Values estimated by a neural network for real and hypothetical materials:

- orthorhombic AgB3Se2S3 (space group Cmc2_1, no. 36): ML-r²SCAN average lattice thermal conductivity κ_L at 300 K without isotope scattering (Boltzmann transport equation, r2SCAN) 2.63 W/mK
- rhombohedral Al2O3(11-23) with a cubic SrS(100) overlayer: ML-r2SCAN+rVV10 with HSE06 band edges band offset VBM(film) − VBM(substrate) 2.15 eV